ML estimates for possibly hypothetical materials (not simulated directly).

With ML-HSE06, we obtain for monoclinic BaO₆Sr₂ in C2/m a predicted band gap of 4.38 eV.
With ML-HSE06, we obtain for monoclinic CaNa₂NpSe₄ in P2/m a predicted band gap of 1.96 eV.
With ML-HSE06, we obtain for Ir2GaSi in Cmcm a predicted band gap of 0.00 eV.
With ML-HSE06, we obtain for triclinic Cr₂MnO₈Sr in P1̄ a predicted band gap of 2.36 eV.
Calculations on triclinic AtBrF₄Rb₂Te in P1̄ with ML-HSE06 yield a predicted band gap of 3.59 eV.
Calculations on cubic AuO₆ScSr₂ in Fm3̄m with ML-GW (G0W0@r2SCAN) yield a predicted band gap of 3.40 eV.
Calculations on cubic MgPbS₈Sc₄ in F4̄3m with ML-HSE06 yield a predicted band gap of 2.04 eV.
Calculations on CsTa(PO4)2 in C2/m with ML-HSE06 yield a predicted band gap of 5.01 eV.
Calculations on orthorhombic Ca₄FeO₂₂SiU₆ in Pnma with ML-HSE06+D3 yield a predicted band gap of 2.31 eV.
Calculations on CdIBr in Pnma with ML-DD-r2SCANH with spin-orbit coupling yield a predicted band gap of 3.88 eV.
Calculations on rhombohedral Br₄₈Hf₈HgMg₇ in R3̄ with ML-PBE0 yield a predicted band gap of 4.36 eV.
Calculations on monoclinic Ac₂IrTe₆Y₃ in C2/m with ML-HSE06 yield a predicted band gap of 1.07 eV.
With ML-HSE06, we obtain for Mn5Zn4H2O10 in P-4m2 a predicted band gap of 2.45 eV.
With ML-HSE06, we obtain for monoclinic Pd₁₁SiSr in C2/m a predicted band gap of 0.00 eV.
Calculations on Sn2Bi2Se5 in P-3m1 with ML-GW (G0W0@r2SCAN) yield a predicted band gap of 0.58 eV.
With ML-HSE06, we obtain for tetragonal Ag₃Cl₁₀K₄ in I4/mmm a predicted band gap of 0.00 eV.
With ML-GW (G0W0@r2SCAN), we obtain for triclinic O₁₂Pb₄TiZr₃ in P1 a predicted band gap of 4.31 eV.
With ML-HSE06, we obtain for orthorhombic BaBiCaN₂ in Pmmm a predicted band gap of 0.00 eV.
With ML-HSE06, we obtain for trigonal BiF₁₂Rb₆Tl in P3̄m1 a predicted band gap of 4.69 eV.
Calculations on cubic CrCs₂H₆K in Fm3̄m with ML-HSE06 yield a predicted band gap of 4.66 eV.
With ML-HSE06, we obtain for monoclinic Cu₆SnZn in P2₁/m a predicted band gap of 0.00 eV.
With an ML model of an optimally tuned hybrid with spin-orbit coupling, we obtain for CsRbTl2Se3Cl3 in Cc a predicted band gap of 2.51 eV.
Calculations on orthorhombic Ga₂Mg₂N₅P in Cmc2₁ with ML-HSE06 yield a predicted band gap of 3.81 eV.
Calculations on tetragonal Be₂GeS₄ in P4̄2m with ML-GW (G0W0@r2SCAN) yield a predicted band gap of 2.97 eV.